Within ML-r2SCAN, Y3Ti2Al9Ni3 intermetallic (Cm, no. 8) is found to have a B/G ratio of 1.51. Tb4IrIn intermetallic (F-43m, no. 216) was studied in ML-r2SCAN, where its B/G ratio equals 2.11. Within ML-r2SCAN, Ba2Sr3Mg8Ni3Ge10 (I4/mmm) is found to have a B/G ratio of 1.46. Within ML-r2SCAN, Pd2Ga intermetallic (Cmc2_1, no. 36) is found to have a B/G ratio of 3.46. CaTi4Pt2 intermetallic (P4_2/mnm, no. 136) was studied in ML-r2SCAN, where its B/G ratio equals 2.82. ScTa4Ir5 intermetallic (P4/mmm, no. 123) was studied in ML-r2SCAN, where its B/G ratio equals 2.62. Within ML-r2SCAN, scandium iridium gallium selenide (Sc2IrGaSe) (P4/nmm, no. 129) is found to have a B/G ratio of 2.06. Within ML-r2SCAN, ordered Sr0.75Ca0.25O (I4/mmm, no. 139) is found to have a B/G ratio of 1.50. lanthanum neodymium oxide (LaNd3O6) (P-1, no. 2) was studied in ML-r2SCAN, where its B/G ratio equals 2.55. LaCu2Zn intermetallic (P6_3/mmc, no. 194) was studied in ML-r2SCAN, where its B/G ratio equals 2.83. ZrHf3Mo4 (P4/mmm) was studied in ML-r2SCAN, where its B/G ratio equals 4.23. CaMgH20C24N16 (Pnma) was studied in ML-r2SCAN+rVV10, where its B/G ratio equals 2.65.